Output of a DFT surrogate for possibly hypothetical materials (not calculations)

formula & symmetry & case & method & remark & result \\
\hline
Cu2ZnSiTe3S & Cm & Al on Zn's site, in the growth that favours it most & ML-r2SCAN with HSE06 band edges & further charges may be stable & ΔH$_{f}$ (E$_{F}$ = E$_{VBM}$ + E$_{g}$/2) 1.07 eV \\
a-HfO$_{2}$/SiTc interface & - & - & ML-DFT (r2SCAN) & a learned potential made the glass & unrelaxed work of adhesion 1.61 J/m² \\
P6/mmm LaGa2(0001) on P63mc CdS(10-10) & - & - & ML-r2SCAN+rVV10 with HSE06 band edges & this method failed a lab check & Schottky barrier Φ$_{n}$ -0.09 eV \\
amorphous Zr70Ti18Al12 oxide & - & - & ML-r2SCAN+rVV10 & a learned potential made the glass & density (d) 5.03 g/cm^3 \\
tetragonal Mn$_{2}$Au(001)/monoclinic BiVO$_{4}$(010) junction & - & - & ML-r2SCAN+rVV10 & this method failed a lab check & separation work 1.87 J/m² \\
Mg3InO & C2/m & neutral O vacancy, O-rich & ML-r2SCAN+rVV10 & - & ΔE$_{f}$ 5.85 eV \\
strontium palladium silicide (SrPdSi) & #14 & - & ML-DFT (r2SCAN) & - & unscreened plasma frequency 2.38 eV \\
amorphous Sr39Sn33S15Al13 oxide & - & - & ML-DFT (r2SCAN) & a learned potential made the glass & dielectric constant κ (static) 11.4 \\